Estimated by a model fitted to DFT

At the ML-estimated r²SCAN+rVV10 level, a SrNb₄O₆(001) [P4/mmm]/MnIr(110) [P4/mmm] junction shows a work of separation (WoS) of 1.87 J m⁻².

At the ML-estimated r²SCAN+rVV10 level, a HfMo₂(110) [Fd3̄m]/W(100) [Im3̄m] junction shows a work of separation (WoS) of 5.81 J m⁻².

At the ML-estimated r²SCAN+rVV10 level, a Pt(100) [Fm3̄m]/KYS₂(101̄4) [R3̄m] junction (remark: this method failed a lab check: work of separation) shows a work of separation (WoS) of 1.7 J m⁻².

According to ML-estimated r²SCAN+rVV10, Pnma SnSe(100) on P-3m1 La2O3(01-11) has a work of separation (WoS) of 0.6 J m⁻².

According to ML-estimated r²SCAN+rVV10, a Ni(111) coating on Ta₂O₅(110) (remark: this method failed a lab check: a work of adhesion's change between two substrates) has an interfacial cleavage energy of 1.33 J m⁻².

At the ML-estimated r²SCAN+rVV10 level, a LiZn(110) [Fd3̄m]/CaAg(111) [Cmcm] junction shows a work of separation (WoS) of 1.45 J m⁻².

At the ML-estimated r²SCAN+rVV10 level, a ZrTe(101̄0) [P6̄m2]/Cu(111) [Fm3̄m] junction shows a work of separation (WoS) of 1.19 J m⁻².

At the ML-estimated r²SCAN+rVV10 level, a BaBr₂(100) [Pnma]/NaH(100) [Fm3̄m] junction shows a work of separation (WoS) of 0.2 J m⁻².

According to ML-estimated r²SCAN+rVV10, a CoSn₂(101) [I4/mcm]/Ba₄As₂O(001) [I4/mmm] junction (remark: this method failed a lab check: work of separation) has a work of separation (WoS) of 0.83 J m⁻².

At the ML-estimated r²SCAN+rVV10 level, a Pr₂O₂S(011̄1) [P3̄m1]/LaCuO₂(011̄2) [R3̄m] junction shows a work of separation (WoS) of 1.04 J m⁻².

According to ML-estimated r²SCAN+rVV10, a KNbO₃(100) [Amm2]/VFeSb(100) [F4̄3m] junction has a work of separation (WoS) of 1.21 J m⁻².

According to ML-estimated r²SCAN+rVV10, a Ca(001) coating on Ni₂B(101) (remark: this method has passed no lab check, and failed one on pairs that react) has an interfacial cleavage energy of 2.81 J m⁻².

At the ML-estimated r²SCAN+rVV10 level, a LaPt₂(111) [Fd3̄m]/LaRh(010) [Cmcm] junction shows a work of separation (WoS) of 2.11 J m⁻².

According to ML-estimated r²SCAN+rVV10, Cmcm VB(010) on Fd-3m Ge(111) (remark: this method failed a lab check: work of separation) has a work of separation (WoS) of 2.96 J m⁻².

According to ML-estimated r²SCAN+rVV10, RuAl(110) on O-ended PdCoO2(0001) (delafossite structure) (remark: this method has passed no lab check, and failed one on pairs that react) has an interfacial cleavage energy of 3.73 J m⁻².

According to ML-estimated r²SCAN+rVV10, a Cu₂ZnSiS₄(010) [Pmn2₁]/Zr₂N₂S(0001) [P6₃/mmc] junction has a work of separation (WoS) of 1.09 J m⁻².

According to ML-estimated r²SCAN+rVV10, an YH₂(110) [Fm3̄m]/Al(100) [Fm3̄m] junction has a work of separation (WoS) of 1.45 J m⁻².

According to ML-estimated r²SCAN+rVV10, a Li(110) [Im3̄m]/La₂O₂S(011̄1) [P3̄m1] junction (remark: this method failed a lab check: work of separation) has a work of separation (WoS) of 0.74 J m⁻².

According to ML-estimated r²SCAN+rVV10, P4/mcc NbTe4(100) on Fm-3m TiN(100) has a work of separation (WoS) of 0.88 J m⁻².

According to ML-estimated r²SCAN+rVV10, a Nb(110) coating on TaB(101) (remark: this method has passed no lab check, and failed one on pairs that react) has an interfacial cleavage energy of 4.57 J m⁻².

According to ML-estimated r²SCAN+rVV10, a Ba₂BiSbO₆(101̄4) [R3̄]/BaF₂(110) [Fm3̄m] junction has a work of separation (WoS) of 0.62 J m⁻².

At the ML-estimated r²SCAN+rVV10 level, a Sb₂Te(0001) [P3̄m1]/Bi₂Ru₂O₇(111) [Fd3̄m] junction shows a work of separation (WoS) of 0.61 J m⁻².

At the ML-estimated r²SCAN+rVV10 level, Pnma Ir2Si(001) on Fm-3m Ir2P(111) shows a work of separation (WoS) of 3.47 J m⁻².

According to ML-estimated r²SCAN+rVV10, a Ba₃P₄(010) [Fdd2]/Li₂PdO₂(001) [Immm] junction has a work of separation (WoS) of 0.73 J m⁻².

According to ML-estimated r²SCAN+rVV10, I41/amd WB(112) on Fm-3m DyH2(111) has a work of separation (WoS) of 2.71 J m⁻².

At the ML-estimated r²SCAN+rVV10 level, Fm-3m Co2MnGa(100) on Fm-3m Ni(111) shows a work of separation (WoS) of 4.83 J m⁻².

At the ML-estimated r²SCAN+rVV10 level, a RhSi(100) [P2₁3]/Ca₃SnO(100) [Pm3̄m] junction (remark: this method failed a lab check: work of separation) shows a work of separation (WoS) of 1.54 J m⁻².

At the ML-estimated r²SCAN+rVV10 level, a TaN(101̄0) [P6̄2m]/Al(111) [Fm3̄m] junction shows a work of separation (WoS) of 3.31 J m⁻².